Surrogate-model predictions

Within estimated r2SCAN+rVV10, Fm-3m PtSn2(111) on Fm-3m Fe3Si(111) is found to have a work of separation per unit area of 2.79 J m-2.
F-43m LiZnN(110) on R-3c Ga2O3(0001) was studied in estimated r2SCAN+rVV10, where its work of separation per unit area equals 1.87 J m-2.